{"compound": "Na2WMoO6", "space_group": "Fm-3m", "method": "ML-r²SCAN", "intraband plasma frequency [eV]": 4.12}
{"compound": "rhombohedral YHo3GeO8", "space_group": "R-3", "system": "Va_{O} defect, in the growth that favours it most", "method": "ML-r²SCAN with HSE06 band edges", "remark": "further charges may be stable", "midgap formation energy [eV]": 2.02}